Surrogate-model predictions

- baddeleyite-type HfO2, complex formed by a Na interstitial defect and Mg incorporated on the Hf sublattice: ML-HSE06 (remark: shallow levels aren't counted) (+/-) charge transition level above the VBM 0.99 eV
- α-Al2O3 [R-3c], Cu on Al's site next to Ge on Al's site: estimated HSE06 (remark: shallow levels aren't counted) (+/0) charge transition level above the VBM 1.07 eV
- cubic O3Y2 [Ia-3, No. 206], complex formed by Ta incorporated on the Y sublattice and Be incorporated on the Y sublattice: estimated HSE06 (remark: shallow levels aren't counted) (3+/2+) charge transition level above the VBM 0.63 eV
- diamond-cubic Ge [Fd-3m], F on Ge's site next to Ga on Ge's site: estimated HSE06 (remark: shallow levels aren't counted) (+/0) charge transition level above the VBM 0.39 eV
- rutile O2Sn [P42/mnm, No. 136], complex formed by Li incorporated on the Sn sublattice and C incorporated on the Sn sublattice: estimated HSE06 (remark: shallow levels aren't counted) (2-/3-) charge transition level above the VBM 2.06 eV
- wurtzite GaN [P63mc], F on N's site next to interstitial Be: ML-estimated HSE06 (remark: shallow levels aren't counted) (2+/0) charge transition level above the VBM 2.94 eV
- w-AlN, complex formed by Te incorporated on the N sublattice and Nb incorporated on the Al sublattice: surrogate HSE06 (remark: shallow levels aren't counted) (3+/2+) charge transition level above the VBM 2.31 eV
- zinc-blende GaAs [F-43m], Se on As's site next to a vacancy of As: estimated HSE06 (remark: shallow levels aren't counted) (2+/0) charge transition level above the VBM 0.48 eV
- sinoite (N2OSi2), complex formed by a vanadium interstitial defect and Mo incorporated on the Si sublattice: ML-estimated HSE06 (remark: shallow levels aren't counted) (2+/+) charge transition level above the VBM 1.81 eV
- rutile TiO2 [P42/mnm], La on Ti's site next to a vacancy of O: ML-estimated HSE06 (remark: shallow levels aren't counted) (2+/+) charge transition level above the VBM 0.43 eV
- 3C-SiC [F-43m], vacancy of C next to interstitial F: ML-HSE06 (remark: shallow levels aren't counted) (3+/+) charge transition level above the VBM 0.36 eV
- zinc-blende GaP, complex formed by Mo incorporated on the Ga sublattice and Mo incorporated on the Ga sublattice: ML-HSE06 (remark: shallow levels aren't counted) (0/-) charge transition level above the VBM 1.74 eV
- monoclinic ZrO2 [P21/c], Sn on Zr's site next to interstitial H: ML-predicted HSE06 (remark: shallow levels aren't counted) (+/-) charge transition level above the VBM 3.82 eV
- rutile GeO2 [P42/mnm, No. 136], complex formed by a Fe interstitial defect and As incorporated on the O sublattice: ML-estimated HSE06 (remark: shallow levels aren't counted) (5+/3+) charge transition level above the VBM 0.52 eV
- zinc-blende CdTe [F-43m], S on Te's site next to interstitial Fe: ML-estimated HSE06 (remark: shallow levels aren't counted) (+/0) charge transition level above the VBM 0.95 eV
- zinc-blende GaSb, complex formed by a Cl interstitial defect and a Ga-site vacancy: estimated HSE06 (remark: shallow levels aren't counted) (-/2-) charge transition level above the VBM 0.44 eV
- 2H-MoS2 [P63/mmc, No. 194], complex formed by B incorporated on the Mo sublattice and As incorporated on the Mo sublattice: ML-HSE06 (remark: shallow levels aren't counted) (2-/3-) charge transition level above the VBM 1.2 eV
- diamond cubic Si [Fd-3m], N on Si's site next to interstitial Si: ML-HSE06 (remark: shallow levels aren't counted) (+/-) charge transition level above the VBM 0.66 eV
- hexagonal La2O3 [P-3m1, No. 164], complex formed by a H interstitial defect and a Fe interstitial defect: estimated HSE06 (remark: shallow levels aren't counted) (+/0) charge transition level above the VBM 3.19 eV
- HfSiO4 [I41/amd], Mg on Hf's site next to P on Si's site: ML-predicted HSE06 (remark: shallow levels aren't counted) (3-/5-) charge transition level above the VBM 7.11 eV
- Cu2O [Pn-3m], Fe on Cu's site next to O on Cu's site: surrogate HSE06 (remark: shallow levels aren't counted) (+/0) charge transition level above the VBM 0.66 eV
- GaInO4Zn [P2/m, No. 10], complex formed by a Co interstitial defect and F incorporated on the O sublattice, ordered alloy: estimated HSE06 (remark: shallow levels aren't counted) (3+/2+) charge transition level above the VBM 1.45 eV
- α-quartz O2Si [P3221, No. 154], complex formed by an O-site vacancy and Cd incorporated on the Si sublattice: surrogate HSE06 (remark: shallow levels aren't counted) (-/2-) charge transition level above the VBM 5.13 eV
- ordered Hf0.5Zr0.5O2 [Pc, No. 7], complex formed by Na incorporated on the Zr sublattice and Cd incorporated on the Hf sublattice, ordered alloy: ML-estimated HSE06 (remark: shallow levels aren't counted) (-/2-) charge transition level above the VBM 1.28 eV